# Learned estimates of DFT results for known or invented materials

We ran ML-r2SCAN on Al2Ge2S7 (P21/c) and found that its electronic contribution to the dielectric constant from r2SCAN is 5.0.
When monoclinic Ca3F9MnSbZr (Cc) is calculated with ML-HSE06, the high-frequency relative permittivity is 3.5.
When triclinic O6S2TeY6 (P-1) is calculated with ML-HSE06, the high-frequency relative permittivity is 5.0.
When cubic Cd4O12Si3TeZn3 (P-43n) is calculated with ML-r2SCAN, the high-frequency relative permittivity is 3.5.
When layered perovskite BaLa4O15Ti4 is calculated with ML-r2SCAN, the high-frequency relative permittivity is 5.5.
We ran ML-r2SCAN on tetragonal Ca2O3Sr (I4/mmm) and found that its electronic contribution to the dielectric constant from r2SCAN is 3.5.
We ran ML-HSE06 on Zr4GeSe2S10 (Imm2) and found that its high-frequency relative permittivity is 7.1.
When rhombohedral F24Fe4Ge3 (R-3) is calculated with ML-r2SCAN+U and HSE06, the high-frequency relative permittivity is 2.3.
We ran ML-r2SCAN on monoclinic In3N4Sc (Cm) and found that its electronic contribution to the dielectric constant from r2SCAN is 6.9.
When monoclinic CuEuGdO4 (C2) is calculated with ML-HSE06, the high-frequency relative permittivity is 4.8.
When CaRuO4 (P-1) is calculated with ML-HSE06, the high-frequency relative permittivity is 4.4.
When orthorhombic Co2GaInN4 (Pmn21) is calculated with ML-r2SCAN, the high-frequency relative permittivity is 11.
When monoclinic BaBeGeO4 (C2/c) is calculated with ML-HSE06, the high-frequency relative permittivity is 3.0.
When orthorhombic BeF4S12Zn (Cmcm) is calculated with ML-r2SCAN and r2SCAN+rVV10, the high-frequency relative permittivity is 3.7.
We ran ML-r2SCAN on monoclinic HO6SrTeV (P21/c) and found that its high-frequency relative permittivity is 3.6.
We ran ML-r2SCAN on orthorhombic CaN4Nb2 (Ama2) and found that its electronic contribution to the dielectric constant from r2SCAN is 9.